# A fitted model's guesses for real and hypothetical materials

Crystal & Symmetry & Functional & Average LO phonon energy [meV] \\
\hline
Sr2ZnCrO6 & I4/m & ML-r²SCAN & 60.3 \\
MgAl$_2$TiN$_4$ (magnesium aluminum titanium nitride) & I$\bar{4}$2m, No. 121 & ML-r²SCAN & 104.8 \\
AlBHfO$_5$ & P4$_3$22, No. 95 & ML-r²SCAN & 79.6 \\
zinc orthotitanate (Zn$_2$TiO$_4$) & P4$_3$22, No. 95 & ML-r²SCAN & 71.5 \\
Ag$_2$HgSnS$_4$ (silver mercury tin sulfide) & I$\bar{4}$, No. 82 & ML-r²SCAN & 23.4 \\
K3LaV2O8 & P-3m1 & ML-r²SCAN & 40.2 \\
Ag2U2TiO8F2 & I41/amd & ML-r²SCAN & 47.4 \\
O$_8$SiZn$_6$ & Fm$\bar{3}$m, No. 225 & ML-r²SCAN & 69.2 \\
MnSb2Se4 & R-3m & ML-r2SCAN+rVV10 and r2SCAN & 19.9 \\
B$_2$CaSe$_4$ & Cc, No. 9 & ML-r2SCAN+rVV10 and r2SCAN & 22.2 \\
La$_3$NdDy$_2$O$_9$ (lanthanum neodymium dysprosium oxide) & Cmmm, No. 65 & ML-r²SCAN & 61.1 \\
Li$_4$ZnN$_2$ (lithium zinc nitride) & R$\bar{3}$m, No. 166 & ML-r²SCAN & 68.1 \\
CuZn$_3$GaS$_5$ (copper zinc gallium sulfide) & P$\bar{1}$, No. 2 & ML-r²SCAN & 40.7 \\
antimony pentaselenide (Sb$_2$Se$_5$) & C2/c, No. 15 & ML-r²SCAN & 16.2 \\
RaSr$_2$V$_2$O$_8$ (radium strontium vanadium oxide) & R$\bar{3}$, No. 148 & ML-r²SCAN & 39.8 \\
C$_6$H$_{12}$CaO$_{14}$Se$_2$ & P$\bar{1}$, No. 2 & ML-r2SCAN+rVV10 and r2SCAN & 57.7 \\
BaFrS$_4$Sb & P2$_1$/m, No. 11 & ML-r²SCAN & 17.6 \\
double perovskite calcium magnesium tungstate & - & ML-r²SCAN & 75.5 \\
Au$_3$LiSnSe$_7$ (gold lithium tin selenide) & Cmc2$_1$, No. 36 & ML-r²SCAN & 19.4 \\
yttrium oxybromide (YOBr) & Pmmn, No. 59 & ML-r2SCAN+rVV10 and r2SCAN & 41.0 \\
K$_3$BiO$_3$ (potassium bismuth oxide) & P2$_1$3, No. 198 & ML-r2SCAN+rVV10 and r2SCAN & 35.9 \\
K2PaF7 & C2/c & ML-r²SCAN & 41.2 \\
CdY2Te4 & R-3m & ML-r2SCAN+rVV10 and r2SCAN & 20.3 \\
Cu3Ge2P11Pt & P41212 & ML-r²SCAN & 20.8 \\
CaTi$_2$SnO$_6$ (calcium titanium tin oxide) & Amm2, No. 38 & ML-r²SCAN & 71.2 \\
Po$_3$S$_6$Se$_2$Te & Cmc2$_1$, No. 36 & ML-r2SCAN+rVV10 and r2SCAN & 22.0 \\
CeGaTaO$_6$ (cerium gallium tantalum oxide) & P4$_2$nm, No. 102 & ML-r²SCAN & 72.7 \\
BaCa(TiO3)2 & P21/m & ML-r²SCAN & 76.5 \\
Ge21As4Se30 & P21 & ML-r2SCAN+rVV10 and r2SCAN & 20.7 \\
NiZnO$_2$ (nickel zinc oxide) & Pnma, No. 62 & ML-r²SCAN & 61.7 \\
sodium azide (NaN$_3$) & C2/m, No. 12 & ML-r²SCAN & 40.8 \\
Bi$_2$MoO$_6$ (bismuth molybdenum oxide) & Pbca, No. 61 & ML-r²SCAN & 53.8 \\